# Machine-learning estimates for materials that may not exist (not simulated directly)

We ran ML-r2SCAN with hybrid band edges on amorphous Ga0.6Ge0.4O1.24N0.31 on 3C-SiC (remark: a learned potential made the glass; this method failed a lab check) and found that its electron barrier is 0.09 eV.

We ran ML-r2SCAN with hybrid band edges, after melting in r2SCAN on amorphous Lu0.8Si0.2O1.6 on SiGe (remark: this method failed a lab check) and found that its electron barrier is 2.41 eV.

We ran ML-r2SCAN with hybrid band edges on the GaN–a-Sm0.9Zr0.1O1.55 interface (remark: a learned potential made the glass; this method failed a lab check; 4f levels left out) and found that its electron barrier is 1.29 eV.

We ran ML-r2SCAN with hybrid band edges on the InP–a-B0.9P0.1O1.6 interface (remark: a learned potential made the glass; this method failed a lab check) and found that its electron barrier is 5.03 eV.

We ran ML-r2SCAN with hybrid band edges on the InGaAs2–a-Hf0.6Y0.4O1.8 interface (remark: a learned potential made the glass; this method failed a lab check) and found that its electron barrier is 2.85 eV.

We ran ML-r2SCAN with hybrid band edges on the 4H-SiC–a-TaLuO4 interface (remark: a learned potential made the glass; this method failed a lab check) and found that its electron barrier is 0.37 eV.

We ran ML-r2SCAN with hybrid band edges on the 4H-SiC–a-Al0.8Ca0.2O1.4 interface (remark: a learned potential made the glass; this method failed a lab check) and found that its electron barrier is 0.87 eV.

When amorphous La2O3 on 4H-SiC is calculated with ML-r2SCAN with hybrid band edges (remark: a learned potential made the glass; this method failed a lab check), the electron barrier is 0.02 eV.

We ran ML-r2SCAN with hybrid band edges on the GaN–a-Ga0.5Be0.5O1.5N0.17 interface (remark: a learned potential made the glass; this method failed a lab check) and found that its electron barrier is 1.43 eV.

When the Si–a-Zr0.9Al0.1O1.95 interface is calculated with ML-r2SCAN with hybrid band edges (remark: a learned potential made the glass; this method failed a lab check), the electron barrier is 1.16 eV.

We ran ML-r2SCAN with hybrid band edges on amorphous Mg2Nd2O5 on GaN (remark: a learned potential made the glass; this method failed a lab check; 4f levels left out) and found that its electron barrier is 1.28 eV.

We ran ML-r2SCAN with hybrid band edges on amorphous Ru0.9Sr0.1O1.9 on GaN (remark: a learned potential made the glass; this method failed a lab check) and found that its electron barrier is 0.47 eV.

When the InAs–a-Si0.6Ti0.4O1.71N0.19 interface is calculated with ML-r2SCAN with hybrid band edges (remark: a learned potential made the glass; this method failed a lab check), the electron barrier is 2.95 eV.

When the InAlAs2–a-Si0.9Sc0.1O1.95 interface is calculated with ML-r2SCAN with hybrid band edges (remark: a learned potential made the glass; this method failed a lab check), the electron barrier is 3.42 eV.

When the MoS2 monolayer–a-B0.8Ba0.2O1.4 interface is calculated with ML-r2SCAN with hybrid band edges (remark: a learned potential made the glass; this method failed a lab check), the electron barrier is 3.45 eV.

When the 4H-SiC–a-Ho0.6Ti0.4O1.7 interface is calculated with ML-r2SCAN with hybrid band edges (remark: a learned potential made the glass; this method failed a lab check; 4f levels left out), the electron barrier is -0.07 eV.